| compound | space group | case | functional | result |
|---|---|---|---|---|
| AlGe2LaO9Sr2(130) surface | Cmcm | from the bulk band edges | ML-DFT (r2SCAN) | ionization potential 5.9 eV |
| Mo2Se11Ta3 | R-3m | - | ML-rev-vdW-DF2 | estimated band gap 0.0 eV |